formula, symmetry, functional, result
rhombohedral Li12S8Se4Te3, R-3, ML-DFT (r2SCAN), formation energy per atom -1.0 eV atom⁻¹
rhombohedral N2NiTi(10-14) surface, R-3m, ML-DFT (r2SCAN), ionization potential (IP) 4.3 eV